Estimates from a network trained on simulations (not calculations).

With ML-r2SCAN+rVV10, we obtain for BaBi2S4 (Pnma) an electron effective mass of 0.4 electron masses.

Calculations on amorphous Ti70Nb18Al12 oxide with ML-r²SCAN (remark: a learned potential made the glass) yield a static dielectric constant of 27.

With ML-HSE06, we obtain for Al7Co8Ni4Ge (Cmc21) a predicted band gap of 0.0 eV.

Calculations on TaC(100)/single-layer WSi₂N₄ with ML-r2SCAN+rVV10 with HSE06 band edges (remark: this method failed a lab check) yield an electron barrier of 0.4 eV.

With ML-r²SCAN, we obtain for Ba3LaAl2SiO11 (P2/c) a bulk modulus of 86 GPa.

Calculations on Os(0001)/single-layer PbI₂ with ML-r2SCAN+rVV10 yield a unrelaxed work of separation of 0.6 J/m².

With ML-r2SCAN+rVV10, we obtain for a-Al–Zn–Se (31 at.% Al, 11 at.% Zn and 58 at.% Se) (remark: a learned potential made the glass) a formation energy of -0.8 eV/atom.

Calculations on the AlSiP₂F (100) surface (Pca2₁) with ML-r²SCAN yield a surface energy of 0.4 J/m².